Learned estimates of DFT results for real and hypothetical materials (not simulated directly):

[ML-r2SCAN+rVV10] ScAsCl2 in P3m1: electron effective mass along c = 2.51 mₑ